Values estimated by a neural network for known or invented materials.

ML-r2SCAN+rVV10 gives NiAl(110) on In2O3(110) (bixbyite structure) (remark: this method failed a lab check) an ideal work of separation (W_sep) of 1.9 J/m².